Estimates for ideal, clean interfaces

formula, theory, remark, work of separation per unit area [J/m2]
Fm-3m Pt(100)/Fm-3m Ag(100), surrogate r²SCAN+rVV10, -, 3.7
Fm-3m Co2FeSi(100) on F-43m GaAs(110), surrogate r²SCAN+rVV10, this method failed a lab check: work of separation, 2.1
P-3m1 La2O2S(0001)/R3m InSe(0001), surrogate r²SCAN+rVV10, -, 0.4
P-6m2 WC(10-10)/F-43m InSb(100), surrogate r²SCAN+rVV10, this method failed a lab check: work of separation, 1.9
Pmmn Ag3Sn(001)/Fm-3m Pb(111), surrogate r²SCAN+rVV10, -, 1.3
Fm-3m CaS(100) on P4/nmm BaZrN2(001), surrogate r²SCAN+rVV10, -, 1.1
Fm-3m MnS(100)/I-42d CuGaS2(110), surrogate r²SCAN+rVV10, -, 0.7
Pm-3m TmTl(111) on Pm-3m LuMg(100), surrogate r²SCAN+rVV10, -, 2.2
P63/mmc Ti2GaN(0001)/Cmcm SnSe(010), surrogate r²SCAN+rVV10, this method failed a lab check: work of separation, 2.9
P63mc AlN(11-20) on P63mc ZnO(11-20), surrogate r²SCAN+rVV10, -, 4
R-3m As(0001)/I4/mcm Fe2B(211), surrogate r²SCAN+rVV10, -, 1.3
P42/mnm IrO2(100)/P213 FeSi(110), surrogate r²SCAN+rVV10, this method failed a lab check: work of separation, 4.1
Fm-3m Pb(100)/Pbcn MgNb2O6(110), surrogate r²SCAN+rVV10, this method failed a lab check: work of separation, 0.5
I41/amd YSi2(001)/R-3m RbHoSe2(11-20), surrogate r²SCAN+rVV10, this method failed a lab check: work of separation, 0.7
I41/amd TiO2(101)/Fm-3m NaCl(100), surrogate r²SCAN+rVV10, -, 0.4
I41/amd Sn(101) on P4/mmm PdHg(101), surrogate r²SCAN+rVV10, -, 1.7
Pm-3m ScAl3(100)/P4/nmm LaOF(101), surrogate r²SCAN+rVV10, this method failed a lab check: work of separation, 1
F-43m InSb(100)/P42/mnm MgSb2O6(100), surrogate r²SCAN+rVV10, -, 0.8
I4/mcm Pt3Ge(112)/F-43m NdPdBi(110), surrogate r²SCAN+rVV10, this method failed a lab check: work of separation, 2.6
F-43m AlSb(110)/Fm-3m Cs2ZrCl6(110), surrogate r²SCAN+rVV10, -, 0.2
Fm-3m NaI(100) on P4mm BaTiO3(100), surrogate r²SCAN+rVV10, -, 0.4
Pm-3n Nb3Au(110)/Pm-3m ThTe(110), surrogate r²SCAN+rVV10, -, 2.6
Pnma HfSi(210)/R-3c IrF3(01-12), surrogate r²SCAN+rVV10, this method failed a lab check: work of separation, 2.6
P42/nmc ZrO2(100)/R-3 ZnTiO3(10-14), surrogate r²SCAN+rVV10, -, 2